# Properties predicted by machine learning for real and hypothetical materials

When CaSi3Ru4O14 (space group C2) is calculated with ML-r²SCAN, the resistivity times mean free path along best axis is 51.0 ×10⁻¹⁶ Ω m².

When Sr3IrAsH5 (space group P-6) is calculated with ML-r²SCAN, the magnetisation is 0.021 T.

When TbAsO4 (space group I41/amd) is calculated with ML-r²SCAN, the mean longitudinal polar phonon is 61.3 meV.

When AmVF6 (space group C2/m) is calculated with ML-r2SCAN+U, the distance to the next conduction band of its spin is 0.91 eV.

When CdZrNi2Sb2 (space group I-42d) is calculated with ML-r²SCAN, the zero point energy is 29.0 meV/atom.

When Zr2Pt2GaSb (space group I-42d) is calculated with ML-r²SCAN, the electronic polarisability is 25.1 Å³ per formula unit.

We ran ML-r²SCAN on Ba3RaAl4H20 (space group I-43m) and found that its electron polaron binding is 176 meV.

When AgPuCl6 (space group R-3) is calculated with ML-r2SCAN+U+rVV10, the transverse sound speed is 1.31 km/s.